ML-r2SCAN meta-GGA gives BaSrPt2(21-30) surface (P-6m2, hexagonal) a surface energy σ of 0.71 J m-2.